Estimates for ideal, clean interfaces

tetragonal Pd4Se(001)/bcc W(111) interface by surrogate r²SCAN+rVV10 → ideal work of separation 5.1 J/m²
orthorhombic Ni2Ge(100)/chalcopyrite CaGeN2(110) interface by surrogate r²SCAN+rVV10 (remark: this method failed a lab check: work of separation) → ideal work of separation 1.9 J/m²